# Output of a DFT surrogate (not calculations)

Crystal; Symmetry; Case; Functional; Remark; Result
TiN(100)/1L-GeS contact; -; -; ML-r2SCAN+rVV10 with HSE06 band edges; this method failed a lab check; electron barrier 0.3 eV
NbVRu2Sb2; Pm; (10-2) surface, from the bulk band edges; ML-r2SCAN; -; ionization energy 4.4 eV
(10-10) Mo3S4Te2 surface; P3m1, trigonal; -; ML-r2SCAN+rVV10; -; work function 4.9 eV
O6Ra2ScW; P21/c, monoclinic; -; ML-r2SCAN+U; -; hole mass 3 m_e
largely disordered ScSr–amorphous Al2O3 interface; -; -; ML-r2SCAN; a learned potential made the glass; unrelaxed work of separation 3.7 J/m²
(20-1) As2BaGeO8 surface; C2/m, monoclinic; from the bulk band edges; ML-HSE06; -; ionization energy 9.2 eV
film of PdCoO2 on Ga2AsSb(110); -; -; ML-r2SCAN; -; interface energy -1.8 J/m²
CsF7In; Pa-3, cubic; -; ML-HSE06; -; estimated band gap 3.7 eV